# Approximate values from a learned model for materials that may not exist

Formula, Symmetry, Functional, Bulk modulus [GPa]
monoclinic BIrLaS9Ti2, #7, ML-DFT (r2SCAN), 57
monoclinic Ir5O30Ta9, #5, ML-DFT (r2SCAN), 238
cubic CdSe, #216, ML-DFT (r2SCAN), 51
trigonal AsTeZr, #162, ML-r2SCAN+rVV10, 46
orthorhombic Al2Ce6Os9U3Zr, #67, ML-DFT (r2SCAN), 134
EuCr6HgIr10Pb, P1, ML-DFT (r2SCAN), 183
triclinic Ni2O7SrTe2, #1, ML-DFT (r2SCAN), 59
Ca2YB6, P6/mmm, ML-DFT (r2SCAN), 130
hexagonal H3KO9Rb2Si3, #188, ML-DFT (r2SCAN), 47
hexagonal GaPd2Te2, #194, ML-r2SCAN+rVV10, 66
monoclinic AgAlBe2Te4, #6, ML-r2SCAN+rVV10, 52
orthorhombic Ca3P2Pd, #62, ML-r2SCAN+rVV10, 60